Estimates for ideal, clean interfaces

Crystal	Functional	Work of separation (WoS) [J/m²]
Fm-3m ThN(100)/Pbam Ti₉Se₂(100)	ML-estimated r2SCAN+rVV10	2.56
P6₃/mmc Ru(10-10)/P-3m1 PtSe₂(0001)	ML-estimated r2SCAN+rVV10	1.88